GaIr6B3 [Pmm2] by ML-DFT-PBEsol -> estimated band gap 0.00 eV
Mg2PaPuO8 [Cmmm] by ML-DFT (r2SCAN) -> electron effective mass 11.1 electron masses
cubic ZnGaCr4Se8 [F-43m] by ML-DFT (r2SCAN) -> mean linear thermal expansion at 300 K 10.5 ppm/K
cubic Y3InN(100) surface [Pm-3m] by ML-BEEF-vdW, on RPBE's structures -> adsorption energy of H by BEEF-vdW -0.86 eV